{"compound": "Sc4RuPt3", "space_group": "No. 164", "method": "ML-r²SCAN", "shear elastic modulus [GPa]": 50}